Approximate values: calculated results with some random noise added.

In the approximate HSE06 description of H<sub>i</sub> migration in wurtzite beryllia (P6<sub>3</sub>mc, hexagonal, 1- charge state), the migration barrier in the (0 0 1) plane is 1.00 eV.
Applied to diffusion of the Mg<sub>Hf</sub>-V<sub>Hf</sub> complex in polar orthorhombic hafnium dioxide (Pca2<sub>1</sub>, orthorhombic, 6- charge state) (remark: The guest and the vacancy have formal charges of one sign, so they may repel, and be kept together only by the definition), approximate HSE06 gives the E<sub>mig</sub> along [0 0 1] as 2.73 eV.
Property: migration energy (E<sub>m</sub>) for three-dimensional transport; system: diffusion of the Si<sub>B</sub>-V<sub>B</sub> complex in zinc-blende boron arsenide (F-43m, cubic, 2- charge state); approximate HSE06 value: about 4.16 eV.
For diffusion of the C<sub>O</sub>-V<sub>O</sub> complex in α-quartz germanium oxide (P3<sub>1</sub>21, trigonal, 2- charge state), the approximate HSE06 E<sub>mig</sub> along [0 0 1] is about 2.59 eV.
We consider Ru migration by the vacancy mechanism in TiSi2 (Fddd, C54, on Ti's site, paired with a vacancy of Ti), for which the approximate r2SCAN E<sub>mig</sub> along [0 1 1] is about 3.8 eV.
In this work, the migration energy (E<sub>m</sub>) for three-dimensional transport for Hf migration by the interstitial mechanism in BN (F-43m, zinc-blende, charge +2) at the approximate HSE06 level is about 3.56 eV.
The approximate r2SCAN number for the migration energy (E<sub>m</sub>) for three-dimensional transport of As<sub>i</sub> migration in zinc-blende boron nitride (F-43m, cubic, 1- charge state) is 7.25 eV.
System: diffusion of the Ca<sub>B</sub>-V<sub>B</sub> complex in zinc-blende boron nitride (F-43m, cubic, 4- charge state); functional: approximate HSE06; migration energy (E<sub>m</sub>) for three-dimensional transport: about 4.4 eV.
[approximate r2SCAN] The migration barrier in the (0 0 1) plane for Ge<sub>i</sub> migration in 4H-silicon carbide (P6<sub>3</sub>mc, hexagonal, 2+ charge state) is 1.89 eV.
Turning to diffusion of the Zn<sub>Ga</sub>-V<sub>Ga</sub> complex in β-gallia (C2/m, monoclinic, 4- charge state) (remark: The guest and the vacancy have formal charges of one sign, so they may repel, and be kept together only by the definition), the approximate r2SCAN E<sub>mig</sub> along [0 0 1] amounts to 2.29 eV.
With approximate HSE06, the migration energy (E<sub>m</sub>) for three-dimensional transport for Mn<sub>i</sub> migration in zinc-blende ZnTe (F-43m, cubic, 2+ charge state, unpaired electrons: 5) is about 0.2 eV.
As for Ga<sub>i</sub> migration in wurtzite aluminum nitride (P6<sub>3</sub>mc, hexagonal, 3+ charge state), the migration barrier in the (0 0 1) plane with approximate HSE06 comes out at about 1.35 eV.
The predicted migration barrier in the (0 0 1) plane for B migration by the interstitial mechanism in LaAlO3 (R-3c, rhombohedral, charge +3), using approximate r2SCAN, is about 2.01 eV.
Here the migration energy (E<sub>m</sub>) for three-dimensional transport for Ru<sub>i</sub> migration in zinc-blende indium(III) phosphide (F-43m, cubic, neutral charge state, unpaired electrons: 2) is given by approximate r2SCAN as about 1.12 eV.
Within the approximate r2SCAN approximation, the migration energy (E<sub>m</sub>) for three-dimensional transport for diffusion of the Te<sub>Si</sub>-V<sub>Si</sub> complex in diamond-cubic silicon (Fd-3m, cubic, neutral charge state, unpaired electrons: 2) (remark: If the spin changes on the way, to 0 unpaired electrons, the barrier in r2SCAN could be as low as 1.95 eV; If the spin changes on the way, to 0 unpaired electrons, the barrier in HSE06 could be as low as 1.97 eV) takes the value 2.33 eV.
Evaluating the migration energy (E<sub>m</sub>) for three-dimensional transport for Ti<sub>i</sub> migration in bixbyite indium sesquioxide (Ia-3, cubic, 4+ charge state) (remark: In r2SCAN a form with the displaced host atom further from the guest, or the host further rearranged, lies up to 0.2 eV below the lowest compact form) with approximate HSE06 gives about 0.9 eV.
For diffusion of the B<sub>In</sub>-V<sub>In</sub> complex in bixbyite indium sesquioxide (Ia-3, cubic, 3- charge state), we find the approximate r2SCAN migration energy (E<sub>m</sub>) for three-dimensional transport to be 1.84 eV.
